Surrogate-model predictions

Hf(0001) [P63/mmc]/Mo(110) [Im-3m] / estimated r2SCAN+rVV10 / work of interfacial separation: 4.8 J/m^2